Machine-learning estimates for materials that may not exist (not calculations):

formula	space group	functional	estimated E$_{g}$ (with SOC) [eV]
monoclinic C$_{13}$H$_{16}$FPO	P2$_{1}$	ML-hybrid DFT (HSE06)	4.73